Properties predicted by machine learning for real and hypothetical materials (not calculations)

- Ga8InMg3 (P3m1, No. 156): ML-r2SCAN heat of formation 0.0 eV per atom